# A fitted model's guesses for known or invented materials

BaVCo₃P₅ (Cm) | ML-r²SCAN (remark: without LO-TO splitting) | ω_max(Γ): 454 cm⁻¹
ZnHfN₂ (I4̄2d) | ML-r²SCAN (remark: without LO-TO splitting) | ω_max(Γ): 752 cm⁻¹
BaMn2Cl6 (Pbcn) | ML-r2SCAN+U (remark: without LO-TO splitting) | ω_max(Γ): 278 cm⁻¹
BaLi₂Mn₆S₁₀ (C2) | ML-r²SCAN (remark: without LO-TO splitting) | ω_max(Γ): 377 cm⁻¹
Y2ScHfO6 (R3) | ML-r2SCAN+U (remark: without LO-TO splitting) | ω_max(Γ): 625 cm⁻¹
ordered Mg₀.₇₅Zn₀.₂₅In₁.₅Ga₀.₅Se₄ (P1) | ML-r2SCAN+rVV10 (remark: without LO-TO splitting) | ω_max(Γ): 301 cm⁻¹
Sc₄In₈Te₃S₂ (P4/mmm) | ML-r²SCAN (remark: without LO-TO splitting) | ω_max(Γ): 288 cm⁻¹
Sr₂VS₃ (Pnma) | ML-r2SCAN+rVV10 (remark: without LO-TO splitting) | ω_max(Γ): 352 cm⁻¹
Y₃Ag₄InS₈ (R3̄m) | ML-r2SCAN+rVV10 (remark: without LO-TO splitting) | ω_max(Γ): 293 cm⁻¹
Be2SiCN4 (I-42m) | ML-B3LYP (remark: without LO-TO splitting) | ω_max(Γ): 1350 cm⁻¹
TiTcCl2F6 (P3) | ML-r2SCAN+rVV10 (remark: without LO-TO splitting) | ω_max(Γ): 676 cm⁻¹
NaTlNpCl₆ (P3̄1c) | ML-r2SCAN+U+rVV10 (remark: without LO-TO splitting) | ω_max(Γ): 298 cm⁻¹